# Estimates from a network trained on simulations for known or invented materials

## P-3m1 MgI2(0001) on I4/mmm Bi2O2Se(101), fit 3
ML-r²SCAN+rVV10 results
remark: this method failed a lab check
work per unit area to separate the interface into two free surfaces: 0.2 J/m²

## Ti3Ga on amorphous Al2O3
ML-r2SCAN meta-GGA results
remark: a learned potential made the glass
unrelaxed work of separation: 2.6 J/m²

## triclinic H22C18Br3N3O4 in P-1, no. 2
ML-r²SCAN+rVV10 results
effective mass of electrons: 9 mₑ

## orthorhombic Li2ZnHg2Te4 in Pbcn, no. 60, Te-on-Zn antisite defect
ML-r²SCAN+rVV10 with HSE06 band edges results
remark: further charges may be stable
transition level ε(1+/0) measured from the VBM: 0.5 eV

## amorphous tantalum silicon zirconium oxide (Si/(Ta+Si+Zr) = 0.29, Zr/(Ta+Si+Zr) = 0.05)
ML-r²SCAN with HSE06's shift results
remark: a learned potential made the glass; this method failed a lab check
estimated Tauc bandgap E_g: 4.9 eV

## (10-1)-oriented monoclinic C11H15NO4 surface in P21, no. 4
ML-r²SCAN+rVV10 results
IP: 5.5 eV

## Pm-3m ErMg(111) on Pnma NiSi(111)
ML-r²SCAN+rVV10 results
remark: this method failed a lab check
work per unit area to separate the interface into two free surfaces: 3.7 J/m²

## hexagonal Cr2AlC(0001) on cubic Si(110), lattice match 3
ML-r²SCAN+rVV10 results
remark: this method failed a lab check
work per unit area to separate the interface into two free surfaces: 4.3 J/m²

## (031)-oriented orthorhombic AgPTe surface in Pnma, no. 62
ML-r2SCAN meta-GGA results
E_vac − E_F: 5.1 eV

## SrNb2O3(PO4)2 in R-3m, Nb vacancy, in the growth that favours it most
ML-r²SCAN with HSE06 band edges results
remark: further charges may be stable
defect formation energy with E_F halfway between the VBM and CBM: 6.3 eV

## Si(100) with a Sc5Si3 overlayer, with Zn segregated at the interface
ML-r2SCAN meta-GGA results
specific interface energy γ_i: 0.7 J/m²

## trigonal CuNb2BSe2 in P3m1, no. 156
ML-optB86b-vdW results
ΔH_f: -0.6 eV per atom